Surrogate-model predictions

a cubic Rh (100)/tetragonal AgAuF<sub>4</sub> (100) junction was studied in ML-predicted r2SCAN+rVV10 (remark: this method failed a lab check: work of separation), where its work of separation equals 2.28 J/m².
an orthorhombic LaRh (010)/orthorhombic ScSi (001) junction was studied in ML-predicted r2SCAN+rVV10, where its work of separation equals 1.44 J/m².
Within ML-predicted r2SCAN+rVV10, the W (110)–graphite-structured C (0001) interface (remark: this method failed its lab check) is found to have a work of separation of 0.67 J/m².
an orthorhombic Cu<sub>3</sub>Sn (021)/orthorhombic GeS (100) junction was studied in ML-predicted r2SCAN+rVV10 (remark: this method failed a lab check: work of separation), where its work of separation equals 0.77 J/m².
Within ML-predicted r2SCAN+rVV10, the CuAu (101)–baddeleyite-structured HfO<sub>2</sub> (111) interface (remark: this method failed a lab check: a work of adhesion's change between two substrates) is found to have a work of separation of 0.89 J/m².
Within ML-predicted r2SCAN+rVV10, Pm-3m RbGeI3(100) on Pnnm FeSe2(101) is found to have a work of separation of 0.38 J/m².
I4/mcm Fe2B(101) on Pnma MoGe2(001) was studied in ML-predicted r2SCAN+rVV10, where its work of separation equals 3.44 J/m².
the Sr (001)–Ca-ended CaSnO<sub>3</sub> (010) interface was studied in ML-predicted r2SCAN+rVV10 (remark: this method failed a lab check: a work of adhesion's change between two substrates), where its work of separation equals 1.1 J/m².
Within ML-predicted r2SCAN+rVV10, Pm-3m Ba3SnO(110) on P63/mcm Ti5Si3(10-11) is found to have a work of separation of 1.43 J/m².
Within ML-predicted r2SCAN+rVV10, Pb(111) on LaInO3(001) (orthorhombic perovskite structure) (remark: this method failed a lab check: a work of adhesion's change between two substrates) is found to have a work of separation of 0.73 J/m².
a tetragonal AgYTe<sub>2</sub> (001)/tetragonal AcOBr (001) junction was studied in ML-predicted r2SCAN+rVV10, where its work of separation equals 0.18 J/m².
a cubic PdGa (110)/tetragonal Ni<sub>3</sub>P (110) junction was studied in ML-predicted r2SCAN+rVV10, where its work of separation equals 2.55 J/m².